an ML model of the study of a defect (r2SCAN+rVV10, against HSE06's band edges, with one trapped carrier's self-interaction removed) predicts that a substitutional F impurity at the Te site in tetragonal Be2TeSe (I-42d) (remark: further charges may be stable) has a defect's formation energy in mid-gap, under the growth that favours it of 2.51 eV.
ML-r2SCAN with HSE06's shift predicts that non-crystalline TaGeSe (atomic ratio Ta:Ge:Se = 39:12:49) (remark: a learned potential made the glass; this method failed a lab check) has a predicted Tauc gap of 2.11 eV.
ML-r2SCAN gives rhombohedral Ba2ZnB2O6 (R-3m) a bulk modulus of 101 GPa.
ML-r2SCAN predicts that crystalline Ta3HfN4 on amorphous SiO2 (remark: a learned potential made the glass; this method failed a lab check) has an effective work function of 4.65 eV.
ML-HSE06 predicts that tetragonal BaCuCl4 (P-42c) has a predicted band gap of 2.69 eV.
ML-r2SCAN+rVV10 predicts that non-crystalline W–Al–O (23.7 at.% W, 2.1 at.% Al and 74.2 at.% O) (remark: a learned potential made the glass) has a Young's modulus of 38.2 GPa.
ML-r2SCAN predicts that trigonal Ti6OBi (11-23) (P-31c) has a work function of 3.82 eV.
an ML model of a learned potential predicts that non-crystalline SiSe (atomic ratio Si:Se = 45:55) has a density of 3.13 g/cm³.